Properties predicted by machine learning for known or invented materials

crystal  symmetry  case  method  ionization energy [eV]
(103)-oriented K4H2S surface  I41/amd  from the bulk band edges  ML-r²SCAN+rVV10  3.37